- NaH8BC4O4 in C2/c: ML-r2SCAN and r2SCAN+rVV10 ε_s 3.62
- monolayer SnSe in contact with TaSe₂: ML-r2SCAN+rVV10 unrelaxed interfacial cleavage energy 0.42 J m-2
- AlCu₄K₂S₉Ta₂ in P1̄, (0 2 1̄) surface: ML-r2SCAN valence band maximum below the vacuum level 4.30 eV
- TiCoCu2F11 in I-4: ML-r2SCAN+U G-modulus 26.5 GPa
- (MgO)₀.₅₃(SiO₂)₀.₄₇ glass: ML-r2SCAN with HSE06's shift (remark: a learned potential made the glass; this method failed a lab check) predicted E_Tauc 5.76 eV
- CaCl₃Na in R3̄, (0001) surface: ML-r2SCAN valence band maximum below the vacuum level 8.22 eV
- TiAl contact on BP(110): ML-r2SCAN interfacial energy γ 0.79 J m-2
- O₄SnZn₂ in I4̄2d: ML-r2SCAN average linear thermal expansivity at T = 300 K 2.8 ppm/K
- monolayer MoSi₂N₄ in contact with 1T-TaS₂: ML-r2SCAN+rVV10 with HSE06 band edges (remark: this method failed a lab check) n-SBH 1.60 eV
- YPuO4 in R-3m: ML-r2SCAN+U CBM effective mass 3.6 mₑ
- interface between a-Ti₀.₇Sr₀.₃O₁.₇ and GaN: ML-r2SCAN with hybrid band edges (remark: a learned potential made the glass; this method failed a lab check) conduction band offset (CBO, barrier for electrons) 1.18 eV
- AlInMgO₆Si in P4mm: ML-r2SCAN G-modulus 100 GPa
- ErRbS₄Si in P2₁2₁2₁, (0 0 1) surface, from the bulk band edges: ML-r2SCAN+rVV10 (remark: 4f levels left out) valence band maximum below the vacuum level 4.02 eV
- InₓGa₁₋ₓN (x = 0.0625)/InₓAl₁₋ₓN (x = 0.25) heterojunction grown on AlN(0001): ML-HSE06+SOC (remark: this method failed a lab check) conduction band offset ΔE_c (positive if lower in In₀.₀₆₂₅Ga₀.₉₃₇₅N) 0.16 eV
- SrIn₂O₄(100) contacted by HfSiS(001): ML-r2SCAN+rVV10 with HSE06 band edges (remark: this method failed a lab check) n-SBH 0.68 eV
- BaMgSb in P4/nmm: ML-r2SCAN plasma frequency 2.14 eV
- AsV₃ in P4₂/n, (0 0 1) surface: ML-r2SCAN work function Φ 4.12 eV
- AsAuBa₃ in C2/m, neutral Au vacancy, Au-rich limit: ML-r2SCAN E_form 1.42 eV
- amorphous SiO₂/HfO₂ with a mixed-oxide dipole layer (50% Eu, 50% Gd): ML-r2SCAN (remark: a learned potential made the glass; this method failed a lab check; the HfO2 is largely crystalline) threshold voltage shift ΔV_th -0.451 V
- Amm2 BaTiO3(100) on Fm-3m Au(111), fit 3: ML-r2SCAN+rVV10 (remark: this method failed a lab check) work per unit area to separate the interface into two free surfaces 0.91 J m-2
- Ta₃V in Immm: ML-r2SCAN intrinsic resistivity at 300 K 36.1 μΩ·cm
- (HfO₂)₀.₄₃(GeO₂)₀.₃₉(SiO₂)₀.₁₈ glass: ML-r2SCAN+rVV10 (remark: a learned potential made the glass) Young's modulus 87 GPa
- monolayer GaS in contact with Ru(0001): ML-r2SCAN+rVV10 unrelaxed interfacial cleavage energy 1.23 J m-2
- Ru(O) alloy at 550 K: ML-r2SCAN Gibbs free energy of grain boundary segregation -1.47 eV
- Ag(Tl) alloy at 600 K: ML-r2SCAN Gibbs free energy of grain boundary segregation -0.24 eV
- BaSe₃Si in Pnma, (0 0 1) surface, from the bulk band edges: ML-r2SCAN+rVV10 valence band maximum below the vacuum level 5.10 eV
- TiN(001) on PbO(001) (litharge structure): ML-r2SCAN+rVV10 with HSE06 band edges n-SBH 0.05 eV
- VO₂F·H₂O in P1: ML-HSE06 predicted band gap E_g 3.63 eV
- Ge₉Sb₉Se₆₈S₁₄ glass (at.%): ML-r2SCAN+D3 (remark: a learned potential made the glass) formation energy -0.04 eV per atom
- Ir₃RhTi₄ in I4/mmm, (1 0 9) surface: ML-r2SCAN+rVV10 work function Φ 4.42 eV
- (B₂O₃)₀.₂₇₃(Al₂O₃)₀.₂₇₃(CaO)₀.₃₄₇(Na₂O)₀.₁₀₇ glass: ML-r2SCAN+rVV10 (remark: a learned potential made the glass) formation energy -2.96 eV per atom
- largely disordered Al on amorphous SiO2: ML-r2SCAN (remark: a learned potential made the glass; this method failed a lab check) effective gate work function φ_m,eff 3.86 eV